Surrogate-model predictions

Formula; Functional; Remark; Work of separation (WoS) [J m-2]
ε-GaSe(0001)/La2GeI2(0001); ML-predicted r2SCAN+rVV10; -; 0.17
Th(100)/GaAs(100); ML-predicted r2SCAN+rVV10; this method failed a lab check: work of separation; 2.92
Fm-3m Ir(110) on Im-3m Fe(111); ML-predicted r2SCAN+rVV10; -; 4.93
SrSn2As2(0001)/LaSe(100); ML-predicted r2SCAN+rVV10; -; 0.74